Machine-learning estimates, not calculations

surrogate r2SCAN+rVV10 run on P4/mmm SrNb4O6(001) on Cmcm Y3Ge4(001) finished: work per unit area to separate the interface into two free surfaces = 1.38 J m⁻²
surrogate r2SCAN+rVV10 run on film of Ta2Te3(20-1) [C2/m] on Mo2C(010) [Pbcn] finished: work per unit area to separate the interface into two free surfaces = 1.67 J m⁻²
surrogate r2SCAN+rVV10 run on film of CuInO2(01-12) [R-3m] on Ca4P2O(001) [I4/mmm] finished: work per unit area to separate the interface into two free surfaces = 1.22 J m⁻²
surrogate r2SCAN+rVV10 run on film of W(100) [Im-3m] on PdSb2(100) [Pa-3] finished: work per unit area to separate the interface into two free surfaces = 3.13 J m⁻²
surrogate r2SCAN+rVV10 run on film of Cs2O(10-14) [R-3m] on Ba3Nb2O8(01-12) [R-3m] finished: work per unit area to separate the interface into two free surfaces = 0.8 J m⁻²
surrogate r2SCAN+rVV10 run on film of Co(0001) [P63/mmc] on MgPd(111) [Pm-3m] finished: work per unit area to separate the interface into two free surfaces = 2.83 J m⁻²
surrogate r2SCAN+rVV10 run on film of KTbS2(10-14) [R-3m] on La2O2Te(103) [I4/mmm] finished: work per unit area to separate the interface into two free surfaces = 1.06 J m⁻²
surrogate r2SCAN+rVV10 run on film of Ni2Ge(100) [Pnma] on CaGeN2(110) [I-42d] (remark: this method failed a lab check: work of separation) finished: work per unit area to separate the interface into two free surfaces = 1.89 J m⁻²
surrogate r2SCAN+rVV10 run on Ta(110) on YB-ended YB2(11−21) (aluminium diboride structure) (remark: this method has passed no lab check, and failed one on pairs that react) finished: reversible work per unit area to separate the interface into two free surfaces = 4.01 J m⁻²
surrogate r2SCAN+rVV10 run on P-31c Ti6O(0001) on Fm-3m TiC(100) finished: work per unit area to separate the interface into two free surfaces = 3.95 J m⁻²
surrogate r2SCAN+rVV10 run on film of TiIr3(100) [Pm-3m] on Ti3Ge(110) [I-4] finished: work per unit area to separate the interface into two free surfaces = 4.96 J m⁻²
surrogate r2SCAN+rVV10 run on Pnna BiNbO4(110) on C2/c LaNbO4(110) finished: work per unit area to separate the interface into two free surfaces = 1.14 J m⁻²
surrogate r2SCAN+rVV10 run on film of Mo3Si(111) [Pm-3n] on MnTe(0001) [P63/mmc] (remark: this method failed a lab check: work of separation) finished: work per unit area to separate the interface into two free surfaces = 2.09 J m⁻²
surrogate r2SCAN+rVV10 run on film of Pt2Si(101) [I4/mmm] on BaWO4(101) [I41/a] (remark: this method failed a lab check: work of separation) finished: work per unit area to separate the interface into two free surfaces = 0.52 J m⁻²
surrogate r2SCAN+rVV10 run on film of Nb3Sn(110) [Pm-3n] on LiPd(10-10) [P-6m2] finished: work per unit area to separate the interface into two free surfaces = 3.72 J m⁻²
surrogate r2SCAN+rVV10 run on Cmcm CaAg(111) on Fm-3m Th(100) finished: work per unit area to separate the interface into two free surfaces = 1.41 J m⁻²
surrogate r2SCAN+rVV10 run on Pm-3m BaNbO3(110) on P63mc ZnO(11-20) (remark: this method failed a lab check: work of separation) finished: work per unit area to separate the interface into two free surfaces = 1.53 J m⁻²
surrogate r2SCAN+rVV10 run on film of Pt3Te4(0001) [R-3m] on TiGe2(010) [Fddd] finished: work per unit area to separate the interface into two free surfaces = 0.81 J m⁻²
surrogate r2SCAN+rVV10 run on F-43m InP(100) on F-43m ZnTe(110) finished: work per unit area to separate the interface into two free surfaces = 0.6 J m⁻²
surrogate r2SCAN+rVV10 run on film of TiSi2(010) [Cmcm] on Nb5Te4(110) [I4/m] finished: work per unit area to separate the interface into two free surfaces = 1.81 J m⁻²
surrogate r2SCAN+rVV10 run on P-6m2 WC(10-10) on I41/amd TaBO4(110) (remark: this method failed a lab check: work of separation) finished: work per unit area to separate the interface into two free surfaces = 1.15 J m⁻²
surrogate r2SCAN+rVV10 run on film of LaSe(100) [Fm-3m] on FeSi(100) [P213] (remark: this method failed a lab check: work of separation) finished: work per unit area to separate the interface into two free surfaces = 2.8 J m⁻²
surrogate r2SCAN+rVV10 run on film of LiPb(11-20) [R-3m] on SrAs(10-10) [P-62m] (remark: this method failed a lab check: work of separation) finished: work per unit area to separate the interface into two free surfaces = 0.99 J m⁻²
surrogate r2SCAN+rVV10 run on Cmc21 MoP2(010) on P63mc ZnO(11-20) (remark: this method failed a lab check: work of separation) finished: work per unit area to separate the interface into two free surfaces = 1.16 J m⁻²
surrogate r2SCAN+rVV10 run on film of Ta5Si3(211) [I4/mcm] on RbI(100) [Fm-3m] (remark: this method failed a lab check: work of separation) finished: work per unit area to separate the interface into two free surfaces = 0.5 J m⁻²
surrogate r2SCAN+rVV10 run on Pm-3m AuZn(110) on P63/mmc LiO(10-12) (remark: this method failed a lab check: work of separation) finished: work per unit area to separate the interface into two free surfaces = 2.41 J m⁻²
surrogate r2SCAN+rVV10 run on film of Fe3O4(111) [Fd-3m] on Pd3Sn(111) [Pm-3m] finished: work per unit area to separate the interface into two free surfaces = 1.95 J m⁻²
surrogate r2SCAN+rVV10 run on film of YSi2(001) [I41/amd] on NdTe(100) [Fm-3m] finished: work per unit area to separate the interface into two free surfaces = 1.22 J m⁻²
surrogate r2SCAN+rVV10 run on film of W2B(001) [I4/mcm] on Bi2SiO5(100) [Cmc21] (remark: this method failed a lab check: work of separation) finished: work per unit area to separate the interface into two free surfaces = 4 J m⁻²
surrogate r2SCAN+rVV10 run on film of PbZrO3(001) [Pbam] on AlInAs2(001) [P-4m2] [zincblende (100)] finished: work per unit area to separate the interface into two free surfaces = 1.14 J m⁻²
surrogate r2SCAN+rVV10 run on film of TaAs(103) [I41md] on MnAs(10-10) [P63/mmc] finished: work per unit area to separate the interface into two free surfaces = 1.28 J m⁻²
surrogate r2SCAN+rVV10 run on film of HoHg(100) [Pm-3m] on LaCuO3(11-20) [R-3c] finished: work per unit area to separate the interface into two free surfaces = 5.95 J m⁻²